Estimates, from a fitted model

Columns: ML-estimated band gap [eV]; ML-estimated volume per atom [Å³]; ML-estimated Debye temperature Θ_D [K]; ML-estimated melting point [K]
DyGd0.12Al2.88B4O12: 7.06, 9.10, 700, 1600
H12C22O4 (C2/c): 2.43, 10.08, 295, 530
Ba1.8Mg0.2InSbSe5: 1.92, 29.4, 195, 1100
RbSbSe2O7: 4.29, 16.08, 264, 990
Ge0.21TePb0.79: 0.30, 32.0, 169, 1000
Zn0.85Mg0.15Ga2Se4: 2.50, 24.0, 256, 1400
BeSiP2: 2.02, 16.54, 657, 2000
In1.85Cu0.23Se2.77: 1.23, 27.5, 188, 1200